monoclinic CoBaTe3 (space group P2_1/m, monoclinic) was studied in ML-r²SCAN, where its estimated band gap with spin-orbit coupling equals 0.0 eV.
Within ML-r²SCAN, monoclinic Fe7MoP16 (space group P2/m, monoclinic) is found to have a largest atomic moment of 0.7 μB.
hexagonal Mn3Te (space group P6_3/mmc, hexagonal) was studied in ML-r²SCAN, where its rms Fermi velocity equals 2.9 ×10⁵ m/s.
Within ML-r²SCAN+rVV10, SrPb4SeS4 (space group I4/m) is found to have a highest longitudinal phonon frequency at gamma of 240 cm-1.